Formula  Theory  Conduction offset (film less substrate) [eV]
LiI (110) [Fm-3m] with a SiC (110) [F-43m] overlayer, lattice match 2  ML-r2SCAN+rVV10 with HSE06 band edges  -2.35